Machine-learning estimates, not calculations

formula, symmetry, system, functional, remark, result
tetragonal rutile SnO2, -, As_O substitution next to a La atom occupying a Sn site, ML-HSE06, shallow levels aren't counted, transition level above valence band (+2/0) 2.01 eV
A-type La2O3, -, substitutional Hf on the La sublattice paired with a Mn atom at an interstitial site, ML-estimated HSE06, -, stabilization energy of the pair in Hf_La(+1) + Mn_i(+3) → Hf_La–Mn_i(+4) 0.35 eV
LiTaO3, R3c, "Ga migration by the interstitial mechanism, rhombohedral, charge +1", ML-predicted r2SCAN, -, hopping barrier for long-range diffusion 1.13 eV
tetragonal SrTiO3, -, interstitial Nb in the +2 charge state, estimated r2SCAN, -, migration barrier 2.08 eV
monoclinic ZrO2, -, F-on-O substitution in the first coordination shell of the S-on-O substitution, estimated HSE06, shallow levels aren't counted, transition level above valence band (0/-1) 5.12 eV
β-Si3N4, -, nearest-neighbor pair of rhenium at a silicon site and rhenium substituting for silicon, surrogate HSE06, shallow levels aren't counted, +1/0 level relative to the VBM 2.59 eV
4H-SiC, -, complex of Ge substituting for Si and interstitial H, ML-predicted HSE06, -, binding energy associated with Ge_Si(0) + H_i(-1) → Ge_Si–H_i(-1) -0.02 eV
polar orthorhombic HfO2, -, I_O-Mn_Hf pair, surrogate HSE06, shallow levels aren't counted, position of the +3/+2 level above the VBM 0.88 eV
fluorite CaF2, -, B substituting for Ca paired with a single Y atom replacing Ca at nearest-neighbour distance, estimated HSE06, shallow levels aren't counted, -1/-2 charge-state transition energy above the VBM 8.81 eV
"hafnon, HfSiO4", -, first-neighbour pair formed by the Zr-on-Hf substitution and Mn occupying one Hf site, ML-predicted HSE06, shallow levels aren't counted, 0/-1 charge-state transition energy above the VBM 2.53 eV
fluorite CeO2, -, Te occupying one O site paired with Se at a site normally held by O at nearest-neighbour distance, surrogate HSE06, -, binding energy (positive if they attract) (between neutral defects) 0.61 eV
α-Al2O3, -, beryllium at an aluminum site next to substitutional germanium on the aluminum sublattice, ML-estimated HSE06, shallow levels aren't counted, transition level above valence band (0/-2) 6.08 eV
zinc-blende GaAs, F-43m, interstitial iron beside copper replacing a gallium atom, ML-estimated HSE06, -, binding energy evaluated at mid-gap 0.93 eV
wurtzite GaN, -, La on Ga's site next to a vacancy of Ga, ML-estimated HSE06, -, binding energy (positive if they attract) (La_Ga(0) + v_Ga(0) → La_Ga–v_Ga(0)) 1.31 eV
β-Ga2O3, -, nearest-neighbour configuration of an interstitial Li atom and a single O vacancy, surrogate HSE06, -, binding energy (positive if they attract) (Fermi level at the host's own trapped hole's level) -0.56 eV
CuAu-I ordered InGaAs2, P-4m2, "substitutional Ni on the Ga sublattice beside Ga in place of one As atom, an ordered alloy", estimated HSE06, -, complex binding energy for total charge -1 0.46 eV
quartz-type GeO2, -, C on O's site next to Si on Ge's site, ML-predicted HSE06, -, fixed-charge binding energy for C_O(+2) + Si_Ge(0) → C_O–Si_Ge(+2) 0.09 eV
quartz (SiO2), P3221, O interstitial and the Nb_Si substitutional defect side by side, ML-predicted HSE06, -, binding energy for all-neutral constituents 2.94 eV
ZnO, P63mc, "B_Zn–V_Zn complex in charge state -1, wurtzite", estimated r2SCAN, -, rate-limiting migration barrier 2 eV
TiO2, -, "Ru on interstitial sites carrying total charge +1, anatase", estimated r2SCAN, -, migration barrier 1.26 eV
HfZrO4, Pc, "Si atom occupying an O site next to Ta substituting for Hf, an ordered alloy", ML-estimated HSE06, shallow levels aren't counted, thermodynamic charge transition level (-3/-5) from the valence band 5.44 eV
zinc-blende ZnSe, -, single In atom replacing Zn and the Nb_Zn substitutional defect on neighbouring sites, ML-HSE06, -, binding energy when E_F lies at the conduction band's bottom 0.44 eV
TaN, -, "In substituting N and migrating via a N vacancy, WC-type", surrogate r2SCAN, -, migration barrier 5.22 eV
bixbyite In2O3, -, Sr atom occupying an In site beside substitutional Ge on the In sublattice, surrogate HSE06, -, binding energy in the neutral charge state 2.62 eV
"SiGe, ordered as zinc blende (the real alloy is random)", -, nearest-neighbor pair of a N atom occupying a Si site and substitutional Au on the Ge sublattice, estimated HSE06, -, reaction energy gain for Au_Ge(-1) + N_Si(0) → Au_Ge–N_Si(-1) 1.3 eV
2H-MoS2, -, first-neighbour pair formed by Nb at a site normally held by Mo and substitutional Sr on the Mo site, ML-estimated HSE06, -, pair binding energy at total charge -3 -0.9 eV
zinc-blende InP, -, substitutional Cl on the P site with the S_P substitutional defect as its nearest neighbour, ML-HSE06, -, binding energy of the +3 complex -0.51 eV
2H-AlN, -, interstitial Cr next to interstitial H, ML-predicted HSE06, -, fixed-charge binding energy (q = -1) 0.56 eV
orthorhombic Si2N2O, -, Ba atom occupying a Si site paired with a vacancy on the O site, surrogate HSE06, shallow levels aren't counted, +1/0 level below the conduction band minimum 5.31 eV
GaSb, F-43m, "interstitially diffusing P, q = -1, zinc-blende", ML-predicted HSE06, -, migration barrier 0.82 eV
diamond cubic Si, -, vacant Si site in the first coordination shell of an extra Cu atom between lattice sites, ML-predicted HSE06, -, pair binding energy (v_Si(0) + Cu_i(+1) → v_Si–Cu_i(+1)) 1.22 eV
zinc-blende ZnS, -, Re replacing a Zn atom paired with interstitial Na, surrogate HSE06, shallow levels aren't counted, +2/+1 level below the conduction band minimum 1.55 eV